Estimates, from a fitted model

# ML-estimated incompressibility [GPa]; ML-estimated room-temperature thermal conductivity [W/(m K)]; ML-estimated formation enthalpy [eV/at.]
Sr₂EuSbO₆ is 134 3.08 -2.94
ErSiBO₅ (space group P3₁21) is 159 3.91 -3.34
MoPPt is 239 7.3 -0.52
Ti₀.₄Al₀.₆ is 109 29.7 -0.43
Zn₂Rh₃Se₂ is 119 5.9 -0.48
calcium iron hydride is 62 4.17 -0.57
Ir₀.₆₈Ru₀.₃₂ is 338 117 -0.02
silane is 3.52 6.9 0.03
EuBe₂Sb₂ is 51 6.6 -0.50
Sc₂NaRuO₆ is 140 3.80 -2.64
Al₄CeSn is 74 17.8 -0.39
HfBrO is 43.1 4.11 -2.56
Nd₂CuSe₂F₄ is 77 1.76 -2.96
Sc₂FeSi₂Rh₅ is 198 9.3 -0.93
LaNbHfB is 89 11.8 -0.32
Sr3Al2Ge3O12 is 141 4.13 -2.90
FeH₁₃O₇F₂ is 30.1 1.81 -1.23
B0.8C0.2N0.67 is 328 184 -1.12
RbI3 is 6.3 0.457 -0.86
Ge₄PbPr₄Ru₂ (space group C2/m) is 84 2.68 -0.78
molybdenum monocarbide (space group Fm3̄m) is 341 79 -0.15
Bi₀.₈₂As₁.₁₈O₃ is 37.5 1.30 -1.35
Rb2Mg(CO3)2 is 49.8 2.12 -2.14
SrLi₂Ga₉ is 55 29.2 -0.28